crystal & space group & system & method & remark & result \\
\hline
ScGaO$_{3}$ & Pnma, No. 62 & - & ML-r2SCAN meta-GGA & - & Young's modulus E 245 GPa \\
KTaSbCl$_{3}$O$_{3}$ & C2/c, No. 15 & - & ML-r²SCAN shifted to the HSE06 gap & - & predicted absorption onset energy minus bandgap 0.169 eV \\
Al$_{4}$AsP$_{3}$ & Amm2, No. 38 & - & ML-r²SCAN+rVV10 shifted to the HSE06 gap & - & ideal solar cell efficiency η (thickness L = 0.5 μm, direct absorption) 5.0 % \\
AlRhPdSn & C2/m, No. 12 & - & ML-r2SCAN meta-GGA & - & mean acoustic wave velocity 2.69 km/s \\
AlGa2Fe6Pd6Pt3 & Cm & - & ML-r2SCAN meta-GGA & - & characteristic Debye temperature Θ 299 K \\
SnSc$_{2}$S$_{4}$ & Pnma, No. 62 & missing tin atom (VSn), in the growth that favours it most & ML-r²SCAN with HSE06 band edges & further charges may be stable & formation energy at the VBM for charge state +2 1.44 eV \\
LaFeAuSi$_{2}$ & I-4m2, No. 119 & - & ML-r2SCAN meta-GGA & - & imaginary dielectric function ε$_{2}$ (interband only) at 3 eV 12.9 \\
Ag$_{2}$Ga$_{2}$Te$_{3}$Se & C2, No. 5 & - & ML-r²SCAN+rVV10 and r²SCAN & - & highest longitudinal-optic (LO) polar mode frequency 240 cm⁻¹ \\
Mn$_{12}$Si$_{4}$Po$_{8}$O & Cm, No. 8 & - & ML-HSE06 hybrid DFT & - & mass density 6.60 g cm⁻³ \\
NbW$_{4}$Cr & P4/mmm, No. 123 & - & ML-r2SCAN meta-GGA & - & opaque-surface solar absorptance α$_{sol}$ 36.3 % \\
CsBaGaPoBr$_{4}$ & Pnnm, No. 58 & - & ML-r²SCAN+rVV10 shifted to the HSE06 gap & - & ideal solar cell efficiency η (thickness L = 0.5 μm, direct absorption) 7.3 % \\
GaSiP$_{3}$ & Pnma, No. 62 & at 300 K & ML-r2SCAN meta-GGA & - & median phonon scattering time for heat-carrying modes 10.8 ps \\